At the ML-r2SCAN+rVV10 level, KAgBr2 (space group Cmcm, orthorhombic) shows a m_h* of 1.25 m₀.